Machine-learning estimates, not calculations

{"compound": "hexagonal Hf(10-10)/TiSi2-type RuAl2(101) interface", "method": "surrogate r2SCAN+rVV10", "remark": "this method failed a lab check: work of separation", "work of separation per unit area [J/m2]": 3.7}